# Approximate values from a learned model for real and hypothetical materials (not first-principles results)

Calculations on interstitial Pt in In4GeS4 in Pa-3 with ML-r2SCAN, against HSE06's band edges yield an energy separation between the deepest defect level and the nearest band edge of 0.8 eV.
Calculations on substitutional calcium on the zirconium site in tetragonal Ba2O4Zr in I4/mmm with ML-r2SCAN, against HSE06's band edges yield an energy separation between the deepest defect level and the nearest band edge of 1.2 eV.
With ML-r2SCAN, against HSE06's band edges, we obtain for interstitial C in Ge3Si in P-4m2 an energy separation between the deepest defect level and the nearest band edge of 0.29 eV.
Calculations on a boron interstitial defect in cubic Ba3MgO4 in Pm-3m with ML-r2SCAN, against HSE06's band edges yield an energy separation between the deepest defect level and the nearest band edge of 0.7 eV.
With ML-r2SCAN, against HSE06's band edges, we obtain for substitutional tin on the antimony site in cubic ordered AlSb0.125As0.875 in F-43m an energy separation between the deepest defect level and the nearest band edge of 0.6 eV.
Calculations on substitutional titanium on the aluminum site in cubic aluminum nitride in F-43m with ML-r2SCAN, against HSE06's band edges yield an energy separation between the deepest defect level and the nearest band edge of 1.1 eV.
Calculations on an aluminum interstitial defect in orthorhombic strontium orthogermanate in Pna2_1 with ML-r2SCAN, against HSE06's band edges yield an energy separation between the deepest defect level and the nearest band edge of 2.1 eV.
With ML-r2SCAN, against HSE06's band edges, we obtain for a zinc interstitial defect in tetragonal strontium hafnate in I4/mcm an energy separation between the deepest defect level and the nearest band edge of 1.4 eV.
Calculations on substitutional antimony on the tellurium site in tetragonal Cd3Mg2S4Te in I-4m2 with ML-r2SCAN+rVV10, against HSE06's band edges yield an energy separation between the deepest defect level and the nearest band edge of 0.7 eV.
Calculations on substitutional indium on the germanium site in triclinic ordered Ge0.1875Si0.8125 in P1 with ML-r2SCAN, against HSE06's band edges yield an energy separation between the deepest defect level and the nearest band edge of 0.15 eV.
Calculations on substitutional nickel on the copper site in orthorhombic AlBe2CuS4 in Pmn2_1 with ML-r2SCAN, against HSE06's band edges yield an energy separation between the deepest defect level and the nearest band edge of 1.3 eV.
With ML-r2SCAN, against HSE06's band edges, we obtain for substitutional potassium on the calcium site in orthorhombic Ca5O15Si2Ti3 in Pmm2 an energy separation between the deepest defect level and the nearest band edge of 1.1 eV.
Calculations on substitutional zinc on the silicon site in monoclinic AsBePSi in Cc with ML-r2SCAN, against HSE06's band edges yield an energy separation between the deepest defect level and the nearest band edge of 0.40 eV.
Calculations on substitutional sodium on the strontium site in tetragonal HgSr7Te7 in P4/nmm with ML-r2SCAN, against HSE06's band edges yield an energy separation between the deepest defect level and the nearest band edge of 0.35 eV.
With ML-r2SCAN, against HSE06's band edges, we obtain for Ge on As's site in AsIO5 in Cc an energy separation between the deepest defect level and the nearest band edge of 1.0 eV.
Calculations on a strontium interstitial defect in monoclinic Al2InP3 in Cc with ML-r2SCAN, against HSE06's band edges yield an energy separation between the deepest defect level and the nearest band edge of 0.5 eV.